Estimates, from a fitted model

# ML-estimated band gap [eV]
FeH₈N₃F₆ = 3.9
AlSr₂SbO₆ (P2₁/c, No. 14) = 4.4
GeNb₂Te₄ = 0.23
Cs4RbHo3ZnS8 = 3.1
Cs₀.₃₂Tl₃.₆₈Mo₅O₁₇ (P-1, No. 2) = 3.0
In₀.₉As₀.₁GaCuS₃.₅ = 2.0
CdIn8S13 = 2.2
Rb3Cd4Br11 = 3.9